Source of all values: a machine-learned model estimating the named method's output, not calculations or measurements. Some random noise has been added.

Here the binding energy (energy released when two neutral defects form a neutral pair) for the 1NN complex of interstitial O with a substitutional N atom in germanium is given by ML-estimated HSE06 as 1.2 eV.
The value we adopt for the ML-estimated HSE06 neutral binding energy (referenced to the two isolated neutral defects, positive if pairing is favoured) of the Fe_Ge substitutional defect and one Re atom in place of a host Si atom side by side in SiGe is 1.6 eV.
With the ML-estimated HSE06 functional, the pair binding energy for SiGe, ordered as zinc blende (the real alloy is random) containing Li at a site normally held by Ge and a single C interstitial as nearest neighbours (remark: all defects neutral) works out to 3.77 eV.
As for the Co interstitial as a nearest neighbour of Sb on the Ge sublattice in SiGe, ordered as zinc blende (the real alloy is random), the pair binding energy (energy of the isolated neutral defects minus that of the neutral pair) with ML-estimated HSE06 comes out at about 0.28 eV.
Modelling the 1NN complex of the P-on-Si substitution with a single Br atom replacing Si in SiGe with ML-estimated HSE06, one finds that the defect-pair binding energy (all species neutral, positive for attraction) is 1.04 eV.
This section concerns one Ni atom in an interstitial position held at a vacancy whose nearest neighbours include four Se in germanium (remark: all defects neutral), whose stepwise interstitial binding energy in ML-estimated HSE06 is about 1.2 eV.
This section concerns a single P atom replacing Si next to As substituting for Si in SiGe, ordered as zinc blende (the real alloy is random), whose binding energy (drop in energy from two distant neutral defects to one neutral pair) in ML-estimated HSE06 is about 0.5 eV.
The value we adopt for the ML-estimated HSE06 binding energy of a substitutional Ba atom and one Zr atom in an interstitial position in adjacent positions in the Si lattice (remark: all defects neutral) is 3.2 eV.
The ML-estimated HSE06 data give the neutral-state binding energy for the first-neighbour pair formed by substitutional C on the Si site and a single Re atom replacing Si in Si as about 0.7 eV.
For the pair binding energy for a complex of the Ag-on-Si substitution and the Ge-on-Si substitution at nearest-neighbour separation in silicon (remark: all defects neutral), the ML-estimated HSE06 value is about -0.31 eV.
